Ga1 Ir1 Nb2 in P4/mmm | ML-r2SCAN | θ_D 343 K
La2 O7 Si2 in P1 | ML-r2SCAN+rVV10 | θ_D 453 K
Ge1 Ni5 Sc1 in P4/mmm | ML-r2SCAN | θ_D 415 K
Al6 Ca1 Cu11 Ga2 Mg4 in P-3m1 | ML-r2SCAN | θ_D 424 K
Sr18Y2LuO24 in C2/m | ML-r2SCAN | θ_D 410 K
Ag1 O4 Sr1 Ta1 in Cmcm | ML-r2SCAN | θ_D 282 K
Mg1 Sc2 Si1 in P4/mmm | ML-r2SCAN | θ_D 481 K
Cr1 Ta2 V3 in P6_3/mmc | ML-r2SCAN | θ_D 382 K